ML-DFT (r2SCAN) gives Y2Ta6Sn9Sb5 (I41/amd) a reflectivity for light of wavelength 650 nm of 52.3 %.